Machine-learning estimates, not calculations

When a Sn(110) [I41/amd]/Ba2ZrO4(001) [I4/mmm] stack is calculated with ML-predicted r2SCAN+rVV10 (remark: this method failed a lab check: work of separation), the work of separation is 0.65 J/m².